Estimated by a model fitted to DFT

formula & system & theory & remark & result \\
\hline
α-CaF2 & first-neighbour pair formed by one O atom in place of a host F atom and Ga on the Ca sublattice & surrogate HSE06 & shallow levels aren't counted & thermodynamic +2/+1 level above the valence band 1.68 eV \\
zinc-blende SiGe & single Cr interstitial next to one Sb atom in place of a host Si atom, an ordered alloy & surrogate HSE06 & shallow levels aren't counted & (+1/0) level measured from the valence band maximum 1.02 eV \\
β-Si3N4 & C_Si-Zn_Si pair & ML-estimated HSE06 & shallow levels aren't counted & thermodynamic charge transition level (-1/-2) from the valence band 1.97 eV \\
rock-salt MgO & Hf occupying one Mg site adjacent to Ti on the Mg sublattice & ML-estimated HSE06 & shallow levels aren't counted & energy of the +2/+1 transition above the valence band top 5.17 eV \\